Neural-network predictions (not calculations)

- LaGaO3/Ba0.5Ca0.5Sn0.75Ti0.25O3 heterojunction on Ba0.5Sr0.5Zr0.25Hf0.75O3(001): an ML model of a dielectric-dependent hybrid + SOC (remark: this method failed a lab check) E_v(first layer) - E_v(second layer) 0.4 eV